Estimates from a network trained on simulations for real and hypothetical materials.

We ran ML-r2SCAN+rVV10 with HSE06 band edges on anti-Ruddlesden–Popper Ca₄Bi₂O(001) covered by cubic ScAl₃(100) (remark: this method failed a lab check) and found that its barrier height Φ_Bn is 0.5 eV.

When orthorhombic YFe₂Ga (100) (space group Pmma, orthorhombic) is calculated with ML-r2SCAN meta-GGA, the E_vac − E_F is 3.8 eV.

When the (001) surface of Ga5As3S3 (space group Pmm2) (from the bulk band edges) is calculated with ML-HSE06 hybrid DFT, the VBM depth below vacuum is 6.1 eV.

When amorphous silicon yttrium oxynitride (Si₀.₆₉Y₀.₃₁O₁.₂₇₄N₀.₃₈₁) is calculated with ML-r2SCAN meta-GGA (remark: a learned potential made the glass), the predicted energy gap including band tails is 3.8 eV.

When Ce3ScFe4Pt5 (space group C2/m) is calculated with ML-r2SCAN meta-GGA, the predicted band gap E_g is 0.0 eV.

When Y3Ta on amorphous SiO2 is calculated with ML-r2SCAN meta-GGA (remark: a learned potential made the glass; this method failed a lab check), the effective metal work function is 3.2 eV.

When Rb3YSc2Se6 (space group C2/m) is calculated with ML-r2SCAN meta-GGA, the r2SCAN-calculated ε_inf is 5.4.

We ran ML-r2SCAN meta-GGA on orthorhombic Hf₂CuSi₄ (110) (space group Cmcm, orthorhombic) and found that its E_surf is 1.9 J/m².

When K3LiP2O7 (space group C2221) is calculated with ML-r2SCAN meta-GGA (remark: without LO-TO splitting), the top zone-centre optical mode is 1153 cm⁻¹.

We ran ML-r2SCAN with HSE06 band edges on the ZrW₂/InAlP₂(001) contact (remark: this method failed a lab check) and found that its barrier height Φ_Bn is 0.9 eV.

When cubic ordered In₀.₂₅Al₀.₇₅P (space group P4̄3m, cubic) (at 300 K) is calculated with ML-r2SCAN meta-GGA, the k_L (no isotope scattering) is 36 W/m·K.

We ran ML-DD-RSH-CAM on a vacant Te site (VTe) in monoclinic CsSm₅Te₈ (space group C2/m, monoclinic) (remark: further charges may be stable; 4f levels left out) and found that its (1−/0) acceptor level above the valence band is 2.0 eV.

When amorphous Si49Mg29La22 oxide is calculated with ML-r2SCAN+rVV10 (remark: a learned potential made the glass), the Young's modulus is 86 GPa.

When amorphous Si₀.₄₅Ta₀.₄₁Zr₀.₁₄Ox is calculated with ML-r2SCAN+rVV10 (remark: a learned potential made the glass), the ΔE_form is -3.1 eV/atom.

We ran ML-r2SCAN+rVV10 on monoclinic C₆H₁₆Cl₂N₂O₃ (space group P2₁, monoclinic) and found that its m_h* is 12 mₑ.

We ran ML-r2SCAN+rVV10 on the Ni₂SbSe₂ homobilayer (remark: this method failed a lab check) and found that its work of adhesion is 0.49 J/m².

When amorphous As₀.₄₇Ge₀.₃₁Se₀.₂₂ is calculated with ML-r2SCAN+rVV10 (remark: a learned potential made the glass), the ΔE_form is 0.0 eV/atom.

When MgB4 (space group Pnma) is calculated with ML-r2SCAN meta-GGA, the high-frequency dielectric constant ε_∞ is 11.

When tetragonal BeSiAs₂ (space group I4̄2d, tetragonal) is calculated with ML-r2SCAN meta-GGA, the mean κ_lat at room temperature with no phonon–isotope scattering (r2SCAN phonon BTE) is 130 W/m·K.

When B6H10 (space group Cmc21) is calculated with ML-r2SCAN+rVV10, the predicted band gap E_g is 4.9 eV.

We ran ML-HSE06 with spin–orbit coupling on InₓGa₁₋ₓAs (x = 0.1875)/In₀.₅₆₂₅Ga₀.₄₃₇₅As₀.₁₂₅P₀.₈₇₅ on GaAs(001) (remark: this method failed a lab check) and found that its VBO (In₀.₁₈₇₅Ga₀.₈₁₂₅As relative to In₀.₅₆₂₅Ga₀.₄₃₇₅As₀.₁₂₅P₀.₈₇₅) is 0.4 eV.

We ran ML-r2SCAN+rVV10 with HSE06 band edges on P63/mmc Ta3AlC2(0001) on P-3m1 Ge2Sb2Te5(0001) (remark: this method failed a lab check) and found that its barrier height Φ_Bn is -0.1 eV.

We ran ML-r2SCAN with HSE06's shift on amorphous Si₀.₆₃Al₀.₂₄Ti₀.₀₉B₀.₀₄Ox (remark: a learned potential made the glass; this method failed a lab check) and found that its predicted Tauc band gap is 4.6 eV.

When monoclinic Rb₄SnO₃ (221̄) (space group Cc, monoclinic) is calculated with ML-r2SCAN meta-GGA, the VBM depth below vacuum is 2.1 eV.